Estimates, from a fitted model

For each compound: ML-estimated C_11 [gigapascals]; ML-estimated characteristic Debye temperature [K]
Ag7Sn4P3Se7, 67 160
lithium sodium chromium oxide Li<sub>3</sub>NaCr<sub>2</sub>O<sub>8</sub>, 79 420
Si<sub>3</sub>O<sub>8</sub>, 90 460
intermetallic YbMg<sub>3</sub>, 60 280
Rb0.92Cs0.08Cl, 35.8 160
Zr(WSe<sub>4</sub>)<sub>2</sub>, 54 170
lithium lanthanum oxide LiLaO<sub>2</sub>, 162 410
Ti0.78V0.22, 140 280